To the reader: each result here is what a machine-learned model estimates the named functional would give, not a calculation or measurement. Some random noise has been added.

For the relaxed work of adhesion of a film of Pb (001) on NiSi (111) (MnP type) with N at 0.56 monolayer coverage at the interface (remark: this method has passed no lab check, and failed one on pairs that react), ML-predicted r2SCAN+rVV10 yields about 0.9 J/m2.
When W (110) on Ti-terminated Ti5Si3 (0001) (Mn5Si3 type) with 6.3 atoms/nm² of H between them (remark: this method has passed no lab check, and failed one on pairs that react) is treated with ML-predicted r2SCAN+rVV10, the work of separation is 3.3 J/m2.
The work of adhesion (energy per area to part the interface into relaxed surfaces, leaving the impurity where the energy is lower) for a layer of NiAl (110) on a substrate of NiSi (111) (MnP type) with 7.9 atoms/nm² of N sandwiched between them (remark: this method has passed no lab check, and failed one on pairs that react), according to ML-predicted r2SCAN+rVV10, is 2.2 J/m2.
What does ML-predicted r2SCAN give for the relaxed separation energy per unit area of Sr2TiO4 (001) (K2NiF4 type) coated with Ir (111), with 8.7e14 S atoms per square centimetre at the boundary (remark: not checked against measurements)? 0.4 J/m2.
The ML-predicted r2SCAN value of the relaxed interfacial work of separation for Ir (001) bonded to RuB2 (110) (ruthenium diboride type) with 1.0e15 H atoms per square centimetre in between (remark: not checked against measurements) is 2.49 J/m2.
In ML-predicted r2SCAN, the work of separation after relaxation associated with Zr-terminated ZrB2 (0001) (aluminium diboride type) covered first with F at 1/2 monolayer coverage and then with Cu (111) (remark: not checked against measurements) is 0.1 J/m2.
As for Sc2O3 (110) (bixbyite type) covered first with F at a coverage of 0.88 ML and then with Ba (110) (remark: not checked against measurements), the work of separation with ML-predicted r2SCAN comes out at about 1.23 J/m2.
With ML-predicted r2SCAN+rVV10, the relaxed adhesion energy (work per area to split the interface, minimized over which surface keeps the impurity) for TiAl (101) on Hf-terminated SrHfO3 (101) (orthorhombic perovskite type) with P at a coverage of 2/3 ML trapped beneath the film (remark: this method failed a lab check: a work of adhesion's change between two substrates) is 1.1 J/m2.
The predicted relaxed adhesion energy (work per area to split the interface, minimized over which surface keeps the impurity) for Pd (001)/PtCoO2 (11-20) (delafossite type) with 1 ML of S between film and substrate (remark: not checked against measurements), using ML-predicted r2SCAN, is 1.3 J/m2.
In this work, the interfacial work of separation (both surfaces relaxed, impurity retained by the one that binds it more strongly) for the Ru (0001)/B-terminated HfB2 (0001) (aluminium diboride type) interface with 3.4 F atoms per square nanometre (remark: this method has passed no lab check, and failed one on pairs that react) at the ML-predicted r2SCAN+rVV10 level is 3.1 J/m2.
For the interface between Au (001) and TiN (001) (rock salt type) containing Cl at a coverage of 0.60 ML (remark: this method has passed no lab check, and failed one on pairs that react), we find the ML-predicted r2SCAN+rVV10 film-substrate work of separation (including relaxation, with the impurity remaining on the surface where it is more stable) to be about 0.4 J/m2.
Property: film-substrate work of separation (including relaxation, with the impurity remaining on the surface where it is more stable); system: an interface holding 7.8 atoms/nm² of Mg between Pt (111) and TiO2 (110) (rutile structure) (remark: this method failed a lab check: a work of adhesion's change between two substrates); ML-predicted r2SCAN+rVV10 value: about 2.8 J/m2.
Note that the ML-predicted r2SCAN+rVV10 relaxed work of separation (cost per unit area of detaching the film, with the impurity on the more favourable face) for Ir (111) in contact with YF3 (111) (β-YF3 type) across an interface containing O impurities at 6.7e14 cm⁻² (remark: this method failed a lab check: a work of adhesion's change between two substrates) is about 0.5 J/m2.
Here the interfacial work of separation for YF3 (001) (β-YF3 type) covered first with O at 12.6 atoms per nm² and then with RuAl (110) (remark: not checked against measurements) is given by ML-predicted r2SCAN as about 1.2 J/m2.
For a layer of TiN (001) on a substrate of HfO2 (111) (baddeleyite structure) with S impurities at 9.2e14 cm⁻² sandwiched between them (remark: not checked against measurements), the impurity-modified work of separation at the ML-predicted r2SCAN level of theory is about 0.1 J/m2.
For the Pd (001)/PdCoO2 (01-12) (delafossite type) stack with S at 0.89 monolayer coverage between the layers (remark: not checked against measurements), the relaxed work of adhesion at the ML-predicted r2SCAN level of theory is about 0.7 J/m2.
The ML-predicted r2SCAN+rVV10 functional places the relaxed adhesion energy (work per area to split the interface, minimized over which surface keeps the impurity) for Ir (111) in contact with Nb2O5 (110) (B-type pentoxide type) across an interface containing 8.2 atoms of Si per square nanometre (remark: this method failed a lab check: a work of adhesion's change between two substrates) at 1.9 J/m2.
Within the ML-predicted r2SCAN+rVV10 approximation, the relaxed work of separation for the Ir (001)/LiF (110) (rock salt type) junction incorporating 3.0e14 atoms/cm² of H (remark: this method failed a lab check: a work of adhesion's change between two substrates) takes the value 0.49 J/m2.
